Q: What does ML-r²SCAN+U and HSE06 give for LaCoO3 [Pm-3m]?
A: The static dielectric constant is 49.

Task: estimate the ML-r²SCAN and r²SCAN+rVV10 result for Zn<sub>4</sub>CdTe<sub>4</sub>Se [Imm2, no. 44].
Answer: static dielectric constant 10

Q: What does ML-DFT-r2SCAN give for Cs<sub>2</sub>TeF<sub>6</sub> [P6<sub>3</sub>mc, no. 186]?
A: The static dielectric constant is 7.

Task: estimate the ML-r²SCAN+U and HSE06 result for MnMgF<sub>4</sub> [P2/c, no. 13].
Answer: static dielectric constant 6.5

Task: estimate the ML-r²SCAN and HSE06 result for Ho<sub>2</sub>CuS<sub>2</sub>O<sub>14</sub>Te<sub>2</sub> [P-1, no. 2].
Answer: static dielectric constant 9

Task: estimate the ML-HSEsol result for Bi<sub>2</sub>Sb<sub>2</sub>Te<sub>3</sub>Se<sub>3</sub> [R3m, no. 160].
Answer: static dielectric constant 86

Q: What does ML-r²SCAN and HSE06 give for W<sub>11</sub>Zn<sub>12</sub>TeO<sub>48</sub> [C2, no. 5]?
A: The static dielectric constant is 18.

Task: estimate the ML-r²SCAN and r²SCAN+rVV10 result for GaHgAsS [Pmn2<sub>1</sub>, no. 31].
Answer: static dielectric constant 16

Q: What does ML-r²SCAN and r²SCAN+rVV10 give for Ca<sub>2</sub>O<sub>2</sub>Cl<sub>2</sub> [P-3m1, no. 164]?
A: The static dielectric constant is 6.2.

Q: What does ML-r²SCAN and r²SCAN+rVV10 give for Ga2SiSe [I-42d]?
A: The static dielectric constant is 14.

Task: estimate the ML-DFT-r2SCAN result for RbMgTi23CuO41 [C2/c].
Answer: static dielectric constant 24

Q: What does ML-r²SCANh give for Fe<sub>2</sub>Ti<sub>4</sub>Hf<sub>6</sub>O<sub>25</sub> [P2<sub>1</sub>/c, no. 14]?
A: The static dielectric constant is 34.

Task: estimate the ML-r²SCAN and HSE06 result for WYSrKO<sub>6</sub> [F-43m, no. 216].
Answer: static dielectric constant 39

Task: estimate the ML-r²SCAN and r²SCAN+rVV10 result for MgBa<sub>2</sub>Sb<sub>2</sub> [Ibam, no. 72].
Answer: static dielectric constant 17

Q: What does ML-r²SCAN0 give for Mg8Al15OsO32 [R-3m]?
A: The static dielectric constant is 8.

Task: estimate the ML-r²SCAN+U and HSE06 result for CaVO2 [I41/amd].
Answer: static dielectric constant 11